To the reader: each result here is what a machine-learned model estimates the named functional would give, not a calculation or measurement. Some random noise has been added.

Using ML-predicted r2SCAN+rVV10, we find that the relaxed separation energy per unit area for an overlayer of Cu(001) on TiSi-ended Mn5Si3-type Ti5Si3(0001) with a sheet density of 1.0e15 Si atoms per cm² at the buried interface (remark: this method has passed no lab check, and failed one on pairs that react) is 2.7 J/m².
The value we adopt for the ML-predicted HSE06 pair binding energy (energy of the isolated neutral defects minus that of the neutral pair) of substitutional W on the Si site immediately neighbouring one Pt atom in an interstitial position in silicon is 1.50 eV.
Modelling a vacant site bordered by one Mg and one Be in substitutional positions in Si (Fd-3m) with ML-predicted HSE06, one finds that the total complex binding energy (summed formation energies of the neutral constituents minus that of the neutral cluster) is 4.0 eV.
As for an extra Pt atom between lattice sites attached to the N2V cluster in germanium (remark: all defects neutral), the stepwise interstitial binding energy with ML-predicted HSE06 comes out at 2.45 eV.
Within ML-predicted HSE06, the stepwise interstitial binding energy for a vacancy decorated with one Al on adjacent substitutional sites in Si with one Ni atom in an interstitial position attached (remark: all defects neutral) comes to about 2.81 eV.
Q: What is the ML-predicted r2SCAN relaxed work of separation (cost per unit area of detaching the film, with the impurity on the more favourable face) for a layer of Fe(110) on a substrate of RuSi(110) (caesium chloride structure) with a sheet density of 9.8e14 H atoms per cm² sandwiched between them (remark: not checked against measurements)? A: about 3.19 J/m².
Within ML-predicted r2SCAN+rVV10, the relaxed work of separation (impurity left on the energetically preferred surface) for an overlayer of W(110) on Ta-ended TaN(0001) (tungsten carbide structure) with 1.2e15 atoms/cm² of Cl at the buried interface (remark: this method has passed no lab check, and failed one on pairs that react) comes to 1.32 J/m².
ML-predicted HSE06 | a pair of adjacent defects in cubic BN comprising Cl occupying one N site and a vacancy on the B sublattice | defect-pair binding energy (all species neutral, positive for attraction) | about 8.2 eV
For reference, the ML-predicted r2SCAN film-substrate work of separation (including relaxation, with the impurity remaining on the surface where it is more stable) for Pb-ended tetragonal perovskite-type PbTiO3(100) covered first with H at an areal density of 8.6 nm^-2 and then with Pb(111) (remark: not checked against measurements) is 0.1 J/m².
The entry for one Cr atom in place of a host W atom adjacent to a single S adatom in monolayer WSe2 records the ML-predicted HSE06 binding energy (drop in energy from two distant neutral defects to one neutral pair) as about 0.93 eV.
If ML-predicted r2SCAN+rVV10 is used for Cr(110) bonded to Si2N2O(110) (sinoite structure) with 3.3e14 F atoms per square centimetre in between (remark: this method failed its lab check), the resulting relaxed work of adhesion is about 2.0 J/m².
The ML-predicted HSE06 prediction for the neutral-pair binding energy of a vacancy left by a missing Se atom next to an extra S atom between lattice sites in ZnSe is 6.4 eV.
ML-predicted HSE06 predicts the binding energy (energy released when two neutral defects form a neutral pair) for an extra Hf atom between lattice sites adjacent to one P atom in place of a host Te atom in zinc-blende CdTe to be 2.44 eV.
In the case of Mg(0001) bonded to W-ended W2B(001) (CuAl2 structure) with 8.1e14 atoms/cm² of H in between (remark: this method has passed no lab check, and failed one on pairs that react), the interfacial work of separation (both surfaces relaxed, impurity retained by the one that binds it more strongly) from ML-predicted r2SCAN+rVV10 is 2.1 J/m2.
